* Sr3Si2Ag3Cl4F12 (C2/m): ML-HSE06 estimated band-gap energy 0.06 eV
* NbGa3/InGaP2(110) stack: ML-r2SCAN specific interfacial energy 0.99 J m⁻²
* C2H7NS (Cc): ML-r2SCAN+rVV10 G-modulus 5.4 GPa
* amorphous SiO2/HfO2 interface modified by an oxide layer of 50 at.% Mo and 50 at.% Th on a cation basis: ML-r2SCAN (remark: a learned potential made the glass; this method failed a lab check; the HfO2 is largely crystalline) V_t shift -0.275 V